# Machine-learning estimates (not calculations)

Lu<sub>2</sub>BSbO<sub>7</sub> (space group P-43m), Lu vacancy migration, ion charge: 3, path: the easiest; ML-HSE06 on a learned potential's paths; E<sub>mig</sub>: 2.73 eV
Na<sub>7</sub>O<sub>2</sub>At<sub>3</sub> (space group I4/mmm), Na interstitial migration, ion charge: 2, path: the easiest; ML-HSE06 on a learned potential's paths; E<sub>mig</sub>: 0.40 eV
ordered La<sub>3</sub>In<sub>0.75</sub>Ga<sub>0.25</sub>Pd (space group Cmmm), La interstitial migration, path: the easiest; ML-r2SCAN on a learned potential's paths; E<sub>mig</sub>: 0.42 eV
Nb<sub>3</sub>B<sub>4</sub> (space group Immm), B vacancy migration, path: the easiest; ML-r2SCAN on a learned potential's paths; E<sub>mig</sub>: 1.61 eV
strontium disilicide (space group P6/mmm), Si vacancy migration, path: the easiest; ML-r2SCAN on a learned potential's paths; E<sub>mig</sub>: 0.53 eV
zinc tin phosphide (space group I-42d), Zn interstitial migration, ion charge: 2, path: the easiest; ML-r2SCAN on a learned potential's paths; E<sub>mig</sub>: 0.56 eV
V<sub>2</sub>NbO<sub>7</sub> (space group Pa-3), O vacancy migration, path: the easiest; ML-r2SCAN on a learned potential's paths; E<sub>mig</sub>: 0.72 eV
Se<sub>5</sub>As<sub>4</sub> (space group I4/m), Se interstitial migration, path: the easiest; ML-r2SCAN on a learned potential's paths; E<sub>mig</sub>: 0.41 eV
Al<sub>2</sub>Ca<sub>3</sub>N<sub>4</sub> (space group Pnnm), Al interstitial migration, ion charge: 2, path: the easiest; ML-HSE06 on a learned potential's paths; E<sub>mig</sub>: 1.04 eV
WCd<sub>3</sub>N<sub>4</sub> (space group Pmn2<sub>1</sub>), Cd interstitial migration, ion charge: 2, path: the easiest; ML-HSE06 on a learned potential's paths; E<sub>mig</sub>: 0.23 eV
InAl3P4 (space group P-43m), Al migration by the interstitial mechanism, charge: 3, path: the easiest; ML-HSE06 on a learned potential's paths; E<sub>mig</sub>: 1.69 eV
Ga<sub>2</sub>K<sub>2</sub>Sb<sub>6</sub>Te<sub>13</sub> (space group P-1), Te vacancy migration, ion charge: 2, path: the easiest; ML-HSE06 on a learned potential's paths; E<sub>mig</sub>: 0.89 eV
PdBi3 (space group Im-3), Bi migration by the vacancy mechanism, path: the easiest; ML-r2SCAN on a learned potential's paths; E<sub>mig</sub>: 0.57 eV
InKGe<sub>2</sub>O<sub>6</sub> (space group C2/c), Ge vacancy migration, ion charge: 2, path: the easiest; ML-HSE06 on a learned potential's paths; E<sub>mig</sub>: 1.56 eV
Au<sub>2</sub>La<sub>5</sub>O<sub>12</sub> (space group C2/m), La interstitial migration, ion charge: 3, path: the easiest; ML-HSE06 on a learned potential's paths; E<sub>mig</sub>: 1.58 eV
K2Mo4O13 (space group P-1), Mo migration by the vacancy mechanism, charge: 1, path: the easiest; ML-r2SCAN on a learned potential's paths; E<sub>mig</sub>: 1.89 eV